Predictions of a model fitted to DFT for possibly hypothetical materials (not first-principles results):

ML-HSE06+SOC run on SiSn (12.5% Sn)/SiGe (25% Ge) heterojunction grown on Si0.28125Ge0.71875(110) (remark: this method failed a lab check) finished: ΔEc (Si0.75Ge0.25 relative to Si0.875Sn0.125) = 0.03 eV
ML-HSE run on O16SiZr7 (space group No. 1) finished: optical dielectric constant = 4.34